# Surrogate-model predictions for materials that may not exist (not simulated directly)

Calculations on La1 Pt3 Si4 Sr2 in P4̄m2 with ML-r²SCAN yield a mean interband ε2 from 800 to 2500 nm of 30.
Calculations on Ir2 Os2 Th1 in I4/mmm with ML-r²SCAN yield a mean interband ε2 from 800 to 2500 nm of 47.
Calculations on La2AuB in P21/m with ML-r²SCAN yield a mean interband ε2 from 800 to 2500 nm of 37.
Calculations on Ca2 Mn2 Pd3 Si2 Zn1 in P4̄m2 with ML-r²SCAN yield a mean interband ε2 from 800 to 2500 nm of 34.
Calculations on Ag2 Ba3 Ge2 in C2/m with ML-r²SCAN yield a mean interband ε2 from 800 to 2500 nm of 16.
With ML-r²SCAN, we obtain for Ga6 Pt1 Zn1 in Amm2 a mean interband ε2 from 800 to 2500 nm of 60.
Calculations on S1 Zn2 in Cmc2₁ with ML-r²SCAN yield a mean interband ε2 from 800 to 2500 nm of 8.
With ML-r²SCAN, we obtain for Y3Ni4Si4 in Immm a mean interband ε2 from 800 to 2500 nm of 30.
Calculations on Hf2 Rh1 Zr3 in Cmmm with ML-r²SCAN yield a mean interband ε2 from 800 to 2500 nm of 49.
Calculations on Mg2Si6GePt6 in Fmm2 with ML-r²SCAN yield a mean interband ε2 from 800 to 2500 nm of 26.
Calculations on Bi1 Mo1 in Cmcm with ML-r²SCAN yield a mean interband ε2 from 800 to 2500 nm of 27.
With ML-r²SCAN, we obtain for Fe6GaPt in P4/mmm a mean interband ε2 from 800 to 2500 nm of 42.
With ML-r²SCAN, we obtain for Ca2 Ir6 Nb15 Te1 in P4̄m2 a mean interband ε2 from 800 to 2500 nm of 52.
With ML-r²SCAN, we obtain for SrScCo2As2 in P-3m1 a mean interband ε2 from 800 to 2500 nm of 16.
Calculations on Ga7 Mg2 V2 in Imm2 with ML-r²SCAN yield a mean interband ε2 from 800 to 2500 nm of 38.
Calculations on Ge2 La1 Mg2 Si1 Y2 in C222₁ with ML-r²SCAN yield a mean interband ε2 from 800 to 2500 nm of 19.
Calculations on Co1 Ni1 Sc6 Sn2 in Pm3̄m with ML-r²SCAN yield a mean interband ε2 from 800 to 2500 nm of 26.
With ML-r²SCAN, we obtain for La9Mg3Co2 in P-3m1 a mean interband ε2 from 800 to 2500 nm of 40.
With ML-r²SCAN, we obtain for La8 Pt1 Rh2 in P3m1 a mean interband ε2 from 800 to 2500 nm of 47.
With ML-r²SCAN, we obtain for Ti4Cr3W2 in C2/m a mean interband ε2 from 800 to 2500 nm of 46.
With ML-r²SCAN, we obtain for Mg1 O6 Rh3 in Cmmm a mean interband ε2 from 800 to 2500 nm of 12.
Calculations on Ag2 Sc1 Sn1 in Fm3̄m with ML-r²SCAN yield a mean interband ε2 from 800 to 2500 nm of 16.
With ML-r²SCAN, we obtain for Al2 Pt2 Sc1 Y1 in I4̄m2 a mean interband ε2 from 800 to 2500 nm of 31.
With ML-r²SCAN, we obtain for Gd3 Rh4 Y1 in R3̄m a mean interband ε2 from 800 to 2500 nm of 33.
Calculations on Ga7 V8 Zn1 Zr8 in P6₃/mmc with ML-r²SCAN yield a mean interband ε2 from 800 to 2500 nm of 39.
With ML-r²SCAN, we obtain for BiGe4Te5 in R-3m a mean interband ε2 from 800 to 2500 nm of 73.
Calculations on As16 Ge3 Ir1 Pb4 Zn8 in C2/m with ML-r²SCAN yield a mean interband ε2 from 800 to 2500 nm of 11.
With ML-r²SCAN, we obtain for Al1 Au1 Pd4 in Cmmm a mean interband ε2 from 800 to 2500 nm of 37.
Calculations on Y9Fe9Cu3Ag6Pd5 in P4/mbm with ML-r²SCAN yield a mean interband ε2 from 800 to 2500 nm of 42.
Calculations on Cu3 Ir1 Pd4 in Pmma with ML-r²SCAN yield a mean interband ε2 from 800 to 2500 nm of 69.
Calculations on Cu1 Ga3 Zn1 in C2/m with ML-r²SCAN yield a mean interband ε2 from 800 to 2500 nm of 72.
With ML-r²SCAN, we obtain for Hf1 In1 Ti1 Zn1 in P4mm a mean interband ε2 from 800 to 2500 nm of 33.